| compound | method | remark | work of separation [J/m²] |
|---|---|---|---|
| Pu2C3-type Y₂C₃(100)/cubic GaP(100) | ML-r2SCAN+rVV10 | this method failed a lab check | 2.06 |
| hexagonal ZnO(112̄0)/tetragonal CuGaSe₂(110) | ML-r2SCAN+rVV10 | this method failed a lab check | 0.79 |
| orthorhombic VB(010)/TiSi₂(010) (Fddd) | ML-r2SCAN+rVV10 | this method failed a lab check | 4.38 |
| P63/mmc Re(0001) on P63/mmc MoS2(0001) | ML-r2SCAN+rVV10 | this method failed a lab check | 1.50 |
| stannite Cu₂CdSnTe₄(101)/trigonal SiO₂(011̄1) | ML-r2SCAN+rVV10 | this method failed a lab check | 0.83 |
| δ-ZnCl₂(100)/orthorhombic Li₂PdO₂(001) | ML-r2SCAN+rVV10 | this method failed a lab check | 0.78 |
| fcc Ag(111)/orthorhombic BaZnF₄(110) | ML-r2SCAN+rVV10 | this method failed a lab check | 0.56 |
| cubic RbCl(100)/SiC(110) (F4̄3m) | ML-r2SCAN+rVV10 | this method failed a lab check | 0.45 |
| tetragonal TeO₂(101)/orthorhombic SrCaSi(001) | ML-r2SCAN+rVV10 | this method failed a lab check | 2.42 |
| tetragonal CrO₂(110)/cubic SrO(100) | ML-r2SCAN+rVV10 | this method failed a lab check | 0.82 |
| P63/mmc TaS2(0001) on Pm-3m BaSnO3(100) | ML-r2SCAN+rVV10 | this method failed a lab check | 0.57 |
| P-4m2 Ga2AsP(100) [zincblende (110)] on P21212 Pd7Se4(100), fit 3 | ML-r2SCAN+rVV10 | this method failed a lab check | 1.70 |
| tetragonal MoO₂(100)/rhombohedral Al₂O₃(112̄3), lattice match 2 | ML-r2SCAN+rVV10 | this method failed a lab check | 1.06 |
| orthorhombic Mo₂C(010)/cubic Xe(111) | ML-r2SCAN+rVV10 | this method failed a lab check | 0.28 |
| rhombohedral GeSb₂Te₄(0001)/tetragonal HgCdTe₂(001) [zincblende (100)] | ML-r2SCAN+rVV10 | this method failed a lab check | 0.29 |
| hexagonal MoN(112̄0)/cubic CdS(100) | ML-r2SCAN+rVV10 | this method failed a lab check | 1.86 |
| hexagonal Ti₅Si₃(101̄0)/scheelite CaWO₄(001) | ML-r2SCAN+rVV10 | this method failed a lab check | 2.41 |
| loellingite FeAs₂(010)/cubic CaS(100), lattice match 2 | ML-r2SCAN+rVV10 | this method failed a lab check | 0.37 |
| TiO₂(101) (I4₁/amd)/scheelite-type CaZnF₄(001) | ML-r2SCAN+rVV10 | this method failed a lab check | 1.09 |
| trigonal CaMg₂Sb₂(0001)/SiC(110) (F4̄3m) | ML-r2SCAN+rVV10 | this method failed a lab check | 1.52 |
| rhombohedral Sb₂Te₂Se(0001)/orthorhombic BaPdS₂(010) | ML-r2SCAN+rVV10 | this method failed a lab check | 0.37 |
| hexagonal Zr(101̄1)/rutile RuO₂(101) | ML-r2SCAN+rVV10 | this method failed a lab check | 6.55 |
| Heusler Co₂MnGe(100)/hexagonal AlN(101̄0) | ML-r2SCAN+rVV10 | this method failed a lab check | 2.65 |
| rhombohedral Ti₈C₅(0001)/hexagonal Cd(0001) | ML-r2SCAN+rVV10 | this method failed a lab check | 2.85 |